Surrogate-model predictions

Within ML-r²SCAN+rVV10, the Gd₂Ti₂O₇(110)/Sr₃BiN(110) interface is found to have a work of separation W_sep of 1.28 J/m2.
Within ML-r²SCAN+rVV10, Pt(111)/C40-structured VSi₂(0001) (remark: this method has passed no lab check, and failed one on pairs that react) is found to have a work of separation W_sep of 4.76 J/m2.
the Rb₂O(111)/rhombohedral InSe(0001) interface was studied in ML-r²SCAN+rVV10, where its work of separation W_sep equals 0.31 J/m2.
P6/mmm BaAg5(0001) on Fm-3m Ac(111) was studied in ML-r²SCAN+rVV10, where its work of separation W_sep equals 1.84 J/m2.
Within ML-r²SCAN+rVV10, the FePt(101)/CaGeN₂(100) interface (remark: this method failed a lab check: work of separation) is found to have a work of separation W_sep of 2.97 J/m2.
Within ML-r²SCAN+rVV10, the YMg(100)/CaSe(100) interface (remark: this method failed a lab check: work of separation) is found to have a work of separation W_sep of 0.82 J/m2.
C2/c ZrMo2O8(20-1) on P63/m Si3N4(0001) was studied in ML-r²SCAN+rVV10, where its work of separation W_sep equals 2.77 J/m2.
Within ML-r²SCAN+rVV10, Pt3Sn(111) on CaO(110) (rock salt structure) (remark: this method failed a lab check: a work of adhesion's change between two substrates) is found to have a work of separation W_sep of 1.88 J/m2.
the NiSb₂(010)/MoC(112̄0) interface was studied in ML-r²SCAN+rVV10, where its work of separation W_sep equals 2.54 J/m2.
Within ML-r²SCAN+rVV10, P6/mmm SrPd5(0001) on F-43m NdPdBi(110) (remark: this method failed a lab check: work of separation) is found to have a work of separation W_sep of 2.94 J/m2.
Within ML-r²SCAN+rVV10, the TiRe(100)/AlF₃(011̄2) interface (remark: this method failed a lab check: work of separation) is found to have a work of separation W_sep of 0.81 J/m2.
the Al(111)/PdSi(011) interface was studied in ML-r²SCAN+rVV10, where its work of separation W_sep equals 1.94 J/m2.
Within ML-r²SCAN+rVV10, the RuAl(100)/NbSe₂(0001) interface is found to have a work of separation W_sep of 2.73 J/m2.
Within ML-r²SCAN+rVV10, Pb(001)/lithium niobate-structured LiTaO₃(101̄0) (remark: this method failed a lab check: a work of adhesion's change between two substrates) is found to have a work of separation W_sep of 0.38 J/m2.
Pm-3n Mo3Si(100) on Fm-3m PmPo(100) was studied in ML-r²SCAN+rVV10, where its work of separation W_sep equals 2.09 J/m2.
Within ML-r²SCAN+rVV10, the Ti(0001)/YTaO₄(010) interface (remark: this method failed a lab check: work of separation) is found to have a work of separation W_sep of 2.4 J/m2.
the CaCd₂Sb₂(0001)/LaOF(100) interface was studied in ML-r²SCAN+rVV10, where its work of separation W_sep equals 0.83 J/m2.
the MgSiN₂(100)/monoclinic HfO₂(101̄) interface was studied in ML-r²SCAN+rVV10, where its work of separation W_sep equals 2.42 J/m2.
Within ML-r²SCAN+rVV10, the Pd₂B(110)/Co₂MnSi(110) interface is found to have a work of separation W_sep of 3 J/m2.
the PrCd(110)/ScRh₃(100) interface was studied in ML-r²SCAN+rVV10, where its work of separation W_sep equals 3.91 J/m2.
Within ML-r²SCAN+rVV10, Pb(111)/CuAl2-structured Ta₂Si(112) (remark: this method has passed no lab check, and failed one on pairs that react) is found to have a work of separation W_sep of 2 J/m2.
the Cu(111)/Mg₂Sn(111) interface was studied in ML-r²SCAN+rVV10 (remark: this method failed a lab check: work of separation), where its work of separation W_sep equals 1.6 J/m2.
Within ML-r²SCAN+rVV10, the Nb(110)/Sr₂TiO₄(110) interface (remark: this method failed a lab check: work of separation) is found to have a work of separation W_sep of 1.7 J/m2.
Fd-3m Fe3O4(100) on Pa-3 PtAs2(100) was studied in ML-r²SCAN+rVV10 (remark: this method failed a lab check: work of separation), where its work of separation W_sep equals 1.82 J/m2.
the HgCdTe₂(100) [zincblende (110)]/K₂S(110) interface was studied in ML-r²SCAN+rVV10, where its work of separation W_sep equals 0.39 J/m2.
R-3m CuInO2(01-12) on Pnma SrZnO2(001) was studied in ML-r²SCAN+rVV10, where its work of separation W_sep equals 2.38 J/m2.
Within ML-r²SCAN+rVV10, Nb(110)/Ca-ended orthorhombic perovskite-structured CaTiO₃(010) (remark: this method failed a lab check: a work of adhesion's change between two substrates) is found to have a work of separation W_sep of 1.41 J/m2.
the Ir(110)/Ag(100) interface was studied in ML-r²SCAN+rVV10, where its work of separation W_sep equals 3.15 J/m2.
Within ML-r²SCAN+rVV10, P4/mmm FePd(101) on P-31m SrSb2O6(11-20) (remark: this method failed a lab check: work of separation) is found to have a work of separation W_sep of 2.2 J/m2.
Within ML-r²SCAN+rVV10, Au(001) on Al2SiO5(001) (andalusite structure) (remark: this method failed a lab check: a work of adhesion's change between two substrates) is found to have a work of separation W_sep of 0.68 J/m2.
the ZrSiSe(001)/LaGaO₃(100) interface was studied in ML-r²SCAN+rVV10 (remark: this method failed a lab check: work of separation), where its work of separation W_sep equals 0.38 J/m2.
Within ML-r²SCAN+rVV10, Pm-3m LuPd(110) on P6/mmm SrPd5(0001) is found to have a work of separation W_sep of 4.01 J/m2.